Estimates, from a fitted model

Columns: ML-estimated energy gap [eV]; ML-estimated Debye temperature [K]; ML-estimated bulk modulus [GPa]; ML-estimated average volume per atom [Å³]
Na2ZnGeS4 3.22, 272, 34.5, 21.9
Zn2.76Cd0.24As2 0.87, 258, 64, 20.5
DyVI5O16 3.09, 255, 36.8, 15.05
Li2CoO2 (No. 71) 2.57, 504, 85, 9.62
Sr3Sb2 1.20, 198, 34.6, 36.7
P0.08As0.92VO4 1.74, 425, 53, 12.24
Cu1.93Zn0.98Si1.03Te3.2S0.8 1.58, 242, 60, 24.4
Sb8Fe9Se21 (No. 15) 0.52, 195, 36.2, 22.9
Ga1.65Cu0.25Se2.75 1.84, 246, 46.1, 24.0
Cu0.645Ga0.5535Al0.0615Sn0.38S2 (No. 122) 1.64, 298, 58, 20.5
BaZrS2.13Se0.87 1.61, 260, 67, 25.9
RbSmGe0.5Sn0.5Se4 2.02, 171, 22.4, 30.3
Tl2In2TeO3 1.53, 166, 45.2, 21.4
Rb2Hg3S4 (No. 72) 2.64, 146, 26.4, 27.4
KBa3Se3ClO10 4.87, 256, 39.4, 18.61
MnGa1.98Al0.02S4 3.56, 308, 49.6, 21.6